Estimates, from a fitted model

# ML-estimated band gap [electron volts]; ML-estimated thermal conductivity [W/(m K)]; ML-estimated Debye temperature [K]; ML-estimated volume per atom [Å³]; ML-estimated enthalpy of formation [eV/atom]
Eu3ScN4: 1.24, 5.0, 380, 14.96, -1.55
MnPClO2: 4.69, 2.7, 330, 16.57, -1.91
CaS2Cl: 2.72, 2.2, 270, 24.4, -1.62
Zn2GeS4: 3.12, 3.5, 320, 21.1, -0.79
I-42d CuGa0.01In0.99Te2: 0.97, 4.5, 190, 29.5, -0.33
P-1 Rb3NdH8O7: 5.08, 1.1, 260, 12.67, -1.64
Na2In6TeO13: 3.35, 3.8, 410, 12.36, -1.81
Ba8.007Ge1.7366Si0.3065Bi7.949Se24: 0.84, 0.41, 180, 30.3, -1.11
HgI5K3: 2.98, 0.43, 97, 42.2, -1.23
P4H6N3: 3.70, 5.2, 310, 12.75, -0.10
KNiI3: 1.54, 0.76, 130, 34.1, -0.84
Ba0.4Ca0.6NaF3: 10.22, 1.8, 390, 14.70, -3.72
Mn0.04Cu0.96I: 2.99, 1.4, 170, 28.1, -0.35
Zn2BiPS6: 2.07, 0.9, 240, 21.9, -0.56
Ba3CrS4Cl: 1.68, 1.0, 230, 26.8, -2.05
Ca11Ge3C2N14: 3.25, 3.4, 450, 14.81, -0.97
S0.81B0.19: 2.76, 4.2, 230, 21.6, -0.28
NaSmSb2S6: 1.56, 0.73, 230, 23.5, -0.96
Br2GeYb2: 0.81, 1.2, 160, 28.4, -1.61
Sb2Rh0.92S0.08: 0.53, 5.0, 300, 21.7, -0.39
Bi1.6Sb0.4Se3: 0.60, 0.62, 170, 28.0, -0.28
Na9AlCr6O24: 2.33, 2.1, 380, 13.87, -2.02
Cs2Be2TeBr10: 2.90, 0.40, 120, 33.9, -1.18
Y6ScAl3S15: 2.73, 1.5, 350, 21.7, -2.06